Estimated by a model fitted to DFT

crystal & functional & remark & work of separation W_sep [J/m2] \\
\hline
hexagonal niobium diboride (11-20)/cubic YZn(110) junction & ML-estimated r2SCAN+rVV10 & - & 3.33 \\
trigonal zirconium ditelluride (0001)/hexagonal ZrNi3(0001) junction & ML-estimated r2SCAN+rVV10 & - & 1.51 \\
I4/mmm Pt2Si(112) on P6/mmm VB2(10-11) & ML-estimated r2SCAN+rVV10 & - & 2.88 \\
tetragonal TiGa3(001)/tetragonal InGaSb2(100) [zincblende (110)] junction & ML-estimated r2SCAN+rVV10 & this method failed a lab check: work of separation & 1.47 \\
hexagonal LaZn5(0001)/cubic rubidium oxide (110) junction & ML-estimated r2SCAN+rVV10 & this method failed a lab check: work of separation & 1.21 \\
I4/m Ti5Te4(110) on Pm-3m LuMg(100) & ML-estimated r2SCAN+rVV10 & - & 1.69 \\
I4/m Ta4N5(001) on Fm-3m TaC(100) & ML-estimated r2SCAN+rVV10 & - & 2.34 \\
cubic germanium(100)/orthorhombic Bi2TeO5(100) junction & ML-estimated r2SCAN+rVV10 & - & 0.8 \\
cubic zinc sulfide (110)/tetragonal barium tungstate (001) junction & ML-estimated r2SCAN+rVV10 & - & 0.46 \\
hexagonal technetium(0001)/tetragonal Ta2Ni(110) junction & ML-estimated r2SCAN+rVV10 & - & 5.46 \\
tetragonal cobalt distannide (110)/cubic HfW2(110) junction & ML-estimated r2SCAN+rVV10 & - & 4.14 \\
hexagonal Nb3S4(10-10)/cubic scandium trialuminide (110) junction & ML-estimated r2SCAN+rVV10 & - & 1.62 \\